Machine-learning estimates for possibly hypothetical materials (not first-principles results):

With ML-r2SCAN+rVV10, we obtain for non-crystalline HfLuSe (atomic ratio Hf:Lu:Se = 45:10:45) (remark: a learned potential made the glass) a modulus of elasticity of 82 GPa.

Calculations on amorphous Zr65Y35 oxide with ML-r2SCAN+rVV10 (remark: a learned potential made the glass) yield a modulus of elasticity of 132 GPa.

Calculations on amorphous Ge47H43Zr10 at 1.970 g/cm³ with ML-r2SCAN+rVV10 (remark: a learned potential made the glass) yield a modulus of elasticity of 69 GPa.

Calculations on amorphous Si41Al28B19Ge12 oxide with ML-r2SCAN+rVV10 (remark: a learned potential made the glass) yield a modulus of elasticity of 63 GPa.